Machine-learning estimates, not calculations

Crystal  Method  Ideal work of separation (W_sep) [J/m^2]
Pm-3m YAg(100) on Im-3m Nb(110)  ML-predicted r²SCAN+rVV10  2.84
P-6m2 TaN(10-10) on P4/nmm CuMnAs(001)  ML-predicted r²SCAN+rVV10  2.21